# A fitted model's guesses

compound	symmetry	theory	remark	result
Sr2AlRuO6	Pccn	ML-r2SCAN	-	ε(0) 26.7
amorphous Ti₄₈As₅₂	-	ML-r2SCAN+rVV10	a learned potential made the glass	density ρ 5.15 g/cm3